Estimates, from a fitted model

Columns: ML-estimated volume per atom [Å³]; ML-estimated formation enthalpy [eV/atom]
NdSSb, 25, -1.66
SnCl4, 32, -1.07
LiYSe3Br4O6, 21, -1.43
H₆O₆Se₂Ti₂Zn, 11.7, -1.56
B₆O₂₂Sr₉Zr₂, 13.6, -3.24
Ba₂BiO₆P, 16.4, -2.68
Ge₁₁H₉N₃Rb₃, 19.0, -0.12
As₄C₆Ga₂NO₁₄, 16.1, -1.17
H₄Rb₇Se₂, 30, -0.73
AgI₆Zr, 38, -0.81
CaP4Pd3O12, 13.5, -2.10
LuPd₅, 16.8, -0.51
Bi₆Ga₄S₃, 28, -0.37
Hg₃PS₃Sb (#14), 25, -0.22
K0.7Rb0.3NiCl3, 24, -1.54
CoEuSb, 24, -0.69